Rough figures, taken from calculations and perturbed at random.

In the approximate HSE06 description of a substitutional N impurity at the O site paired with a substitutional Y impurity at the Hf site (N_O–Y_Hf) in polar orthorhombic HfO2 (No. 29), the pairing energy ((N_O-Y_Hf)[0] from N_O[+] + Y_Hf[-], energy cost of separating the pair) is 0.03 eV.
Approximate PBE0 predicts the pairing energy ((F_O-Ti_Hf)[-] from F_O[+] + Ti_Hf[2-], energy cost of separating the pair) for a substitutional F impurity at the O site paired with a substitutional Ti impurity at the Hf site (F_O–Ti_Hf) in ordered Hf0.5Zr0.5O2 (No. 7, modeled as an ordered alloy) to be 0.85 eV.
For a substitutional N impurity at the O site paired with a substitutional N impurity at the O site (N_O–N_O) in anatase (TiO2) (remark: a level of N_O–N_O may be missing), approximate HSE06 gives the pairing energy (E_F = E_v + E_g/2, energy cost of separating the pair) as 2.6 eV.
Within the approximate r2SCAN approximation, the pairing energy ((Mg_Al-V_N)[0] from Mg_Al[-] + V_N[+], energy cost of separating the pair) for a substitutional Mg impurity at the Al site paired with a N vacancy (Mg_Al–V_N) in wurtzite AlN takes the value 1.3 eV.
Based on approximate PBE0, the pairing energy ((Ga_Mg-Ga_Mg)[2+] from Ga_Mg[+] + Ga_Mg[+], energy cost of separating the pair) for a substitutional Ga impurity at the Mg site paired with a substitutional Ga impurity at the Mg site (Ga_Mg–Ga_Mg) in MgO (No. 225) is estimated at -0.19 eV.
The approximate HSE06 data give the pairing energy (p-type limit, E_F = E_v, energy cost of separating the pair) for a substitutional Cl impurity at the S site paired with an interstitial H atom (Cl_S–H_i) in zinc-blende ZnS (No. 216) (remark: Cl_S–H_i(+2) is lower with its parts further apart) as about -0.6 eV.
The predicted pairing energy ((C_N-N_O)[0] from C_N[0] + N_O[0], energy cost of separating the pair) for a substitutional C impurity at the N site paired with antisite N on the O sublattice (C_N–N_O) in sinoite (Si2N2O), using approximate HSE06, is 0.01 eV.
Using approximate r2SCAN, we find that the pairing energy ((Zn_Ga-H_i)[0] from Zn_Ga[-] + H_i[+], energy cost of separating the pair) for a substitutional Zn impurity at the Ga site paired with an interstitial H atom (Zn_Ga–H_i) in CuAu-type In0.5Ga0.5As (modeled as an ordered alloy) is 0.75 eV.
Q: What is the approximate HSE06 pairing energy (p-type limit, E_F = E_v, energy cost of separating the pair) for a substitutional Pt atom paired with an interstitial F atom (Pt_Si–F_i) in diamond cubic Si (No. 227)? A: 0.5 eV.
